These calculated values have been blurred a little, so none is exact

approximate DFT-HSE06 predicts that Lu on Hf's site next to Sr on Hf's site in monoclinic HfO2 [P21/c] (remark: the host may rearrange around Lu_Hf–Sr_Hf(0); the host may rearrange around Sr_Hf(+1)) has a binding energy (positive if they attract) (Lu_Hf(-1) + Sr_Hf(+1) → Lu_Hf–Sr_Hf(0)) of 0.89 eV.
approximate DFT-HSE06 gives the complex formed by a Cl atom occupying a C lattice site and a B atom occupying a C lattice site (Cl(C)–B(C)) in 4H-SiC a binding energy (positive if they attract) (B_C(-1) + Cl_C(+2) → B_C–Cl_C(+1)) of 0.91 eV.